Surrogate-model predictions

trigonal IrGe4(0001) with a tetragonal CuAu(110) overlayer by ML-r2SCAN+rVV10 => work of separation 2.32 J/m²
Cu3Au(111)/LaAlO3(10−14) (rhombohedral perovskite structure) interface by ML-r2SCAN+rVV10 (remark: this method failed a lab check: a work of adhesion's change between two substrates) => work of separation 1.08 J/m²
rhombohedral CdCl2(0001) with an orthorhombic YGe(010) overlayer by ML-r2SCAN+rVV10 (remark: this method failed a lab check: work of separation) => work of separation 0.63 J/m²
hexagonal V2AlC(0001) with a cubic ZrRh3(111) overlayer by ML-r2SCAN+rVV10 => work of separation 5.78 J/m²
tetragonal CuAl2(101) with a cubic Ca(111) overlayer by ML-r2SCAN+rVV10 => work of separation 1.86 J/m²
Immm Ti3B4(001) on P63/mmc Hf(10-10) by ML-r2SCAN+rVV10 => work of separation 3.58 J/m²
trigonal HfS2(0001) with a tetragonal TiAl3(001) overlayer by ML-r2SCAN+rVV10 (remark: this method failed a lab check: work of separation) => work of separation 1.18 J/m²
stannite Cu2CdSnTe4(101) with a rhombohedral CuRhO2(10-14) overlayer by ML-r2SCAN+rVV10 => work of separation 1.24 J/m²
orthorhombic ZnGeN2(010) with a tetragonal Nb3Si(100) overlayer by ML-r2SCAN+rVV10 (remark: this method failed a lab check: work of separation) => work of separation 3.14 J/m²
cubic LaMg(110) with a hexagonal Hf5Al3N(10-10) overlayer by ML-r2SCAN+rVV10 => work of separation 2.36 J/m²
F-43m SiC(100) on F-43m TbNiSb(110) by ML-r2SCAN+rVV10 => work of separation 3.41 J/m²
orthorhombic FeP2(101) with a hexagonal NiSb(10-11) overlayer by ML-r2SCAN+rVV10 (remark: this method failed a lab check: work of separation) => work of separation 2.77 J/m²
R-3m Bi(01-12) on Fd-3m LaRh2(110) by ML-r2SCAN+rVV10 => work of separation 2.2 J/m²
cubic BaNbO3(110) with a fcc Au(110) overlayer by ML-r2SCAN+rVV10 => work of separation 1.62 J/m²
Pnma CoB(001) on P-3m1 Ti2O(01-11) by ML-r2SCAN+rVV10 => work of separation 4.27 J/m²
rhombohedral CsICl2(01-12) with a hexagonal NdGa2(10-11) overlayer by ML-r2SCAN+rVV10 (remark: this method failed a lab check: work of separation) => work of separation 1.54 J/m²
P-3m1 SrMg2As2(10-11) on P41212 TeO2(100) by ML-r2SCAN+rVV10 => work of separation 0.93 J/m²
Cmcm NbB(001) on P21/m Pt6Si5(001) by ML-r2SCAN+rVV10 => work of separation 3.72 J/m²
trigonal MgBr2(0001) with a cubic ScPt(111) overlayer by ML-r2SCAN+rVV10 (remark: this method failed a lab check: work of separation) => work of separation 0.51 J/m²
Pm-3m RuAl(110) on Pnma MgB4(100) by ML-r2SCAN+rVV10 (remark: this method failed a lab check: work of separation) => work of separation 2.76 J/m²
monoclinic BiVO4(010) with an antiperovskite K3OI(100) overlayer by ML-r2SCAN+rVV10 => work of separation 1.63 J/m²
body-centered tetragonal In(101) with a cubic Co2MnSi(211) overlayer by ML-r2SCAN+rVV10 => work of separation 2.35 J/m²
c-BN(110) with a cubic InAs(110) overlayer by ML-r2SCAN+rVV10 => work of separation 0.46 J/m²
Cu(001)/Nb2C(01−12) (anti-CdI2 structure) interface by ML-r2SCAN+rVV10 (remark: this method has passed no lab check, and failed one on pairs that react) => work of separation 3.17 J/m²
fcc Al(110) with a tetragonal NbTe4(100) overlayer by ML-r2SCAN+rVV10 => work of separation 0.76 J/m²
rhombohedral KDyS2(10-14) with an orthorhombic CsPbBr3(010) overlayer by ML-r2SCAN+rVV10 => work of separation 0.63 J/m²
cubic LuRh2(100) with a γ′-Cu3Al(001) overlayer by ML-r2SCAN+rVV10 => work of separation 3.34 J/m²
cubic TmMg(100) with a cubic LaCd(110) overlayer by ML-r2SCAN+rVV10 => work of separation 1.91 J/m²
Cmcm YGe(010) on P63/m Si3N4(10-10) by ML-r2SCAN+rVV10 (remark: this method failed a lab check: work of separation) => work of separation 2.48 J/m²
Pmmn RuB2(001) on F-43m CuI(100) by ML-r2SCAN+rVV10 (remark: this method failed a lab check: work of separation) => work of separation 1.7 J/m²
cubic CdSe(110) with a cubic CoAl(110) overlayer by ML-r2SCAN+rVV10 (remark: this method failed a lab check: work of separation) => work of separation 1.37 J/m²
perovskite YScO3(110) with an orthorhombic Pd3B(010) overlayer by ML-r2SCAN+rVV10 (remark: this method failed a lab check: work of separation) => work of separation 1.48 J/m²